1. Ba2MnZrO6 [Fm-3m], at T = 300 K: ML-r2SCAN+U median group speed of heat-conducting phonon modes 3.5 km s⁻¹
2. BaPd2S3 [P41212], at 300 K: ML-r²SCAN median group speed of heat-conducting phonon modes 1.7 km s⁻¹
3. CoFeSi2O6 [C2/c], at T = 300 K: ML-r2SCAN+U median group speed of heat-conducting phonon modes 3.5 km s⁻¹
4. AlVSiBO6 [P21/c], at T = 300 K: ML-r2SCAN+U median group speed of heat-conducting phonon modes 5.1 km s⁻¹
5. ScCdO2Cl [P21/m], at T = 300 K: ML-r2SCAN+rVV10 median group speed of heat-conducting phonon modes 2.6 km s⁻¹
6. ZnPdSO6 [P21/c], at T = 300 K: ML-r²SCAN median group speed of heat-conducting phonon modes 3.0 km s⁻¹
7. Mn3(AsO3)2 [Pnnm], at T = 300 K: ML-r²SCAN median group speed of heat-conducting phonon modes 2.4 km s⁻¹
8. Y2Al3Ga3B2O15 [P-1], at 300 K: ML-r²SCAN median group speed of heat-conducting phonon modes 3.8 km s⁻¹
9. Bi7ScGe8Te20 [P3m1], at 300 K: ML-r2SCAN+rVV10 median group speed of heat-conducting phonon modes 1.3 km s⁻¹
10. Rb3SmF6 [R-3], at T = 300 K: ML-r2SCAN+rVV10 median group speed of heat-conducting phonon modes 1.7 km s⁻¹
11. Lu2I3 [C2/m], at T = 300 K: ML-r2SCAN+rVV10 median group speed of heat-conducting phonon modes 1.4 km s⁻¹
12. AuInSe2 [Cc], at T = 300 K: ML-r2SCAN+rVV10 median group speed of heat-conducting phonon modes 1.2 km s⁻¹
13. SrTiGeO5 [P21/c], at T = 300 K: ML-r²SCAN median group speed of heat-conducting phonon modes 3.0 km s⁻¹
14. pyrochlore Dy2Tc2O7, at T = 300 K: ML-r²SCAN median group speed of heat-conducting phonon modes 3.2 km s⁻¹
15. Lu2Be2SiO7 [P-421m], at T = 300 K: ML-r²SCAN median group speed of heat-conducting phonon modes 3.3 km s⁻¹
16. Y2OSeF2 [P63/m], at T = 300 K: ML-r²SCAN median group speed of heat-conducting phonon modes 2.8 km s⁻¹
17. Y3CoO6 [Cmc21], at 300 K: ML-r2SCAN+U median group speed of heat-conducting phonon modes 3.3 km s⁻¹
18. InSnS3 [P-31m], at T = 300 K: ML-r2SCAN+rVV10 median group speed of heat-conducting phonon modes 2.3 km s⁻¹
19. Mn3(PO4)2 [P21/c], at T = 300 K: ML-r2SCAN+U median group speed of heat-conducting phonon modes 2.6 km s⁻¹
20. Te3Pb2WO10 [P-4m2], at T = 300 K: ML-r²SCAN median group speed of heat-conducting phonon modes 1.5 km s⁻¹
21. Y2CuO4 [Pbca], at 300 K: ML-r²SCAN median group speed of heat-conducting phonon modes 3.1 km s⁻¹
22. Mg3(AsO4)2 [Ccc2], at T = 300 K: ML-r2SCAN+U median group speed of heat-conducting phonon modes 3.5 km s⁻¹
23. BiAlN2 [I-42d], at T = 300 K: ML-r²SCAN median group speed of heat-conducting phonon modes 2.3 km s⁻¹
24. MgZr3O4F6 [Fm-3m], at T = 300 K: ML-r²SCAN median group speed of heat-conducting phonon modes 3.7 km s⁻¹
25. Ba2Sn3S8 [C2/m], at T = 300 K: ML-r2SCAN+rVV10 median group speed of heat-conducting phonon modes 2.1 km s⁻¹
26. RbCr5Se8 [C2/m], at T = 300 K: ML-r²SCAN median group speed of heat-conducting phonon modes 1.9 km s⁻¹
27. AgRhGeO4 [Imma], at T = 300 K: ML-r²SCAN median group speed of heat-conducting phonon modes 2.5 km s⁻¹
28. ErMoO4F [C2/m], at T = 300 K: ML-r²SCAN median group speed of heat-conducting phonon modes 2.5 km s⁻¹
29. La2W3O12 [P-1], at T = 300 K: ML-r²SCAN median group speed of heat-conducting phonon modes 2.0 km s⁻¹
30. HfZrRh2Bi2 [Pm], at 300 K: ML-r²SCAN median group speed of heat-conducting phonon modes 2.1 km s⁻¹
31. PuTiNbAgCl2O6 [P2/c], at T = 300 K: ML-r²SCAN median group speed of heat-conducting phonon modes 2.0 km s⁻¹
32. MgCoGaO4 [Imma], at T = 300 K: ML-r2SCAN+U median group speed of heat-conducting phonon modes 4.4 km s⁻¹